Machine-learning estimates, not calculations

## R3̄m NaErS₂(0001)/P6₃/mmc Al₅C₃N(0001) interface
surrogate r²SCAN+rVV10 results
ideal work of separation: 0.33 J/m^2

## Pm3̄m MgAu(111)/Pnma Sb₂S₃(100) interface
surrogate r²SCAN+rVV10 results
remark: this method failed a lab check: work of separation
ideal work of separation: 1.21 J/m^2

## P6₃/mmc Ti₃AlC₂(0001)/Fm3̄m Rh₂P(111) interface
surrogate r²SCAN+rVV10 results
ideal work of separation: 4.4 J/m^2

## Ir(111) bonded to Sn-terminated Ti₂SnC(0001) (211 MAX structure)
surrogate r²SCAN+rVV10 results
remark: this method has passed no lab check, and failed one on pairs that react
ideal work of separation: 3.68 J/m^2

## Pm3̄m TiRu(111)/Pnnm PtGe₂(010) interface
surrogate r²SCAN+rVV10 results
ideal work of separation: 3.52 J/m^2

## P63/mmc Dy(10-10) on Pm-3m CoGa(111)
surrogate r²SCAN+rVV10 results
ideal work of separation: 3.83 J/m^2

## Fm3̄m HfN(100)/R3̄m Cs₂O(101̄4) interface
surrogate r²SCAN+rVV10 results
remark: this method failed a lab check: work of separation
ideal work of separation: 1.01 J/m^2

## Pmmn RuB₂(110)/P6̄m2 TaN(101̄0) interface
surrogate r²SCAN+rVV10 results
ideal work of separation: 2.35 J/m^2